These calculated values have been blurred a little, so none is exact

formula, space group, system, theory, remark, result
monoclinic HfO2, P21/c, nearest-neighbour pair of the O vacancy and a single Ca atom replacing Hf, approximate HSE06, -, transition level above valence band (0/-1) 4.38 eV
4H-SiC, -, Cl on the C sublattice with a single Al atom replacing Si as its nearest neighbour, approximate HSE06, -, +1/0 ionization level above the VBM 2.71 eV
wurtzite AlN, P63mc, Li on Al's site next to Ti on Al's site, approximate HSE06, -, ε(-1/-2) referenced to the valence band edge 4.65 eV
low quartz (SiO2), -, first-neighbour pair formed by F at a site normally held by O and an extra H atom between lattice sites, approximate HSE06, -, transition level above valence band (+2/0) 3 eV
"Hf0.5Zr0.5O2 in hafnia's polar orthorhombic form, with Hf and Zr in alternate (001) planes", -, nearest-neighbour configuration of F on the O sublattice and the Ga_Hf substitutional defect, approximate HSE06, the host may rearrange around F_O–Ga_Hf(-2), transition level above valence band (0/-2) 5.78 eV
sapphire (Al2O3), -, "extra, interstitial O atom next to an O atom at an interstitial site", approximate HSE06, -, transition level above valence band (+2/+1) 0.9 eV